## Fe2Pt9 (P21/c), Pt and Fe on each other's sites, charge: 0
ML-r2SCAN meta-GGA results
formation energy of a close antisite pair: 0.23 eV

## glassy Sc0.65Ta0.18Ga0.17O1.68
ML-r2SCAN+rVV10 results
remark: a learned potential made the glass
Young's modulus: 129 GPa